Output of a DFT surrogate for known or invented materials (not simulated directly)

With ML-HSE06, we obtain for strontium tetraborate (Pmn2<sub>1</sub>) a predicted band gap of 9.12 eV.
With ML-r²SCAN, we obtain for largely disordered BeZn on a-Al<sub>2</sub>O<sub>3</sub> (remark: a learned potential made the glass; this method failed a lab check) an effective work function of 3.88 eV.
With ML-r2SCAN+rVV10, we obtain for palladium monosilicide (111) with a copper(111) overlayer (remark: this method failed a lab check) a work of separation of 2.87 J/m².
Calculations on K<sub>3</sub>BaV<sub>6</sub>Si<sub>16</sub>Pd<sub>2</sub> (P-1) with ML-r²SCAN yield a plasma frequency of 1.66 eV.
Calculations on the (210) surface of TiCr (Fd-3m) with ML-GGA-PBEsol yield a surface energy of 2.57 J/m².
With ML-r²SCAN, we obtain for largely disordered Cu on amorphous ZrO2 with 7 O/nm² between them (remark: a learned potential made the glass; this method failed a lab check) an effective work function of 5.43 eV.
Calculations on monolayer SnS2 on Ru(11-20) with ML-r2SCAN+rVV10 yield a unrelaxed work of separation of 7.41 J/m².
Calculations on amorphous Sn64Se23Ti13 oxide with ML-r2SCAN+rVV10 (remark: a learned potential made the glass) yield a Young's modulus of 98 GPa.
Calculations on strontium hafnate (001) with an aluminum(111) overlayer with ML-r2SCAN+rVV10 with HSE06 band edges yield an electron barrier of 1.36 eV.
Calculations on YFe6Si6 (P6/mmm) with ML-r²SCAN yield a plasma frequency of 1.84 eV.
Calculations on Ba<sub>6</sub>BiSb<sub>2</sub>As (P2<sub>1</sub>/c) (at 300 K) with ML-r²SCAN yield an isotopically pure lattice thermal conductivity of 0.54 W/(m K).
Calculations on a-Ga<sub>0.6</sub>Mg<sub>0.4</sub>O<sub>1.3</sub> deposited on gallium nitride with ML-r2SCAN with hybrid band edges (remark: a learned potential made the glass; this method failed a lab check) yield an electron barrier of 0.59 eV.
Calculations on amorphous Ge51Ga16Te33 with ML-r2SCAN+rVV10 (remark: a learned potential made the glass) yield a Young's modulus of 49.3 GPa.
Calculations on HfMoN<sub>2</sub> (Pm) with ML-r²SCAN yield a formation energy of -1.28 eV per atom.
With ML-r2SCAN+rVV10, we obtain for amorphous Fe67Ba23Ge10 oxide (remark: a learned potential made the glass) a density of 5.06 g/cm³.
Calculations on Ir3Zn on amorphous HfSiO4 with 4.5 O/nm² between them with ML-r²SCAN (remark: a learned potential made the glass) yield a unrelaxed work of separation of 1.40 J/m².
Calculations on LaPd<sub>6</sub>Si<sub>3</sub> (Cmcm) with ML-r²SCAN yield a predicted band gap of 0.00 eV.
Calculations on Ti<sub>3</sub>Fe<sub>3</sub>Co<sub>2</sub>OF<sub>21</sub> (P1) with ML-r2SCAN+U yield an electron effective mass of 30 electron masses.
Calculations on the (110) surface plane of Sr<sub>4</sub>Nb<sub>4</sub>O<sub>11</sub> (P4/mmm) with ML-r²SCAN yield a surface energy of 1.26 J/m².
Calculations on PbPtCoO (P4/nmm) with ML-r²SCAN yield a formation energy of -0.49 eV per atom.
Calculations on a film of cubic PrMg<sub>2</sub>(110) on cubic calcium fluoride (110) with ML-r2SCAN+rVV10 (remark: this method failed a lab check) yield a work of separation of 0.82 J/m².
With ML-r2SCAN+rVV10 with HSE06 band edges, we obtain for ML tin monoxide on an iridium(111) electrode (remark: this method failed a lab check) an electron barrier of 1.73 eV.
With ML-r²SCAN, we obtain for K<sub>3</sub>Li<sub>3</sub>V<sub>2</sub>S<sub>8</sub> (C2) a predicted band gap of 1.59 eV.
Calculations on Bi<sub>3</sub>GaTe<sub>6</sub> (P31m) with ML-r2SCAN+rVV10 yield a mean lattice thermal conductivity with one isotope of each element at 300 K by the Boltzmann equation in r2SCAN of 0.93 W/(m K).
Calculations on MgNb2Zn2 (P4/mbm) with ML-r²SCAN yield a bulk modulus of 129 GPa.
With ML-G0W0 with spin-orbit coupling, we obtain for Zr(CO3)2 (Fdd2) a predicted band gap of 7.14 eV.
With ML-r²SCAN, we obtain for a-Sb<sub>39</sub>Se<sub>35</sub>Te<sub>26</sub> (remark: a learned potential made the glass) a static dielectric constant of 38.0.
With ML-HSE06 + SOC, we obtain for the junction between AlGaAs (Al fraction 0.0625) and AlGaAs (Al fraction 0.375), (001) orientation, at the in-plane lattice constant of In<sub>0.1875</sub>Ga<sub>0.8125</sub>P (remark: this method failed a lab check) a hole barrier from the first layer into the second of 0.18 eV.
With an ML model of a dielectric-dependent hybrid + SOC, we obtain for the junction between YAl<sub>0.5</sub>Sc<sub>0.5</sub>O<sub>3</sub> and LaIn<sub>0.5</sub>Lu<sub>0.5</sub>O<sub>3</sub>, (001) orientation, at the in-plane lattice constant of SrZrO<sub>3</sub> (remark: this method failed a lab check) an electron barrier from the first layer into the second of -0.02 eV.
With ML-r2SCAN+rVV10 with HSE06 band edges, we obtain for a tetragonal hafnium silicate (101)/tetragonal Ga<sub>2</sub>AsP(001) [zincblende (100)] heterostructure a valence offset (film less substrate) of -3.43 eV.
Calculations on the (10-12) surface plane of LiNiSn (P-6m2) with ML-r²SCAN yield an adsorption energy of O by r2SCAN of -0.68 eV.
Calculations on the (111) face of YMn2Al5Fe8 (P4/mmm) with ML-r²SCAN yield a surface energy of 1.80 J/m².